Machine-learning estimates, not calculations

surrogate r²SCAN+rVV10 predicts that a ZrSe2 (0001)/GdNbO4 (110) stack has a work of separation per unit area of 0.4 J m⁻². surrogate r²SCAN+rVV10 gives a Cr5B3 (101)/Bi2O2Se (103) stack (remark: this method failed a lab check: work of separation) a work of separation per unit area of 2.5 J m⁻². surrogate r²SCAN+rVV10 gives a Ni3C (10-14)/YIr2 (111) stack a work of separation per unit area of 4.1 J m⁻². surrogate r²SCAN+rVV10 predicts that R-3m NaTlO2(10-14) on I4/mmm Ca4Sb2O(001) has a work of separation per unit area of 1 J m⁻².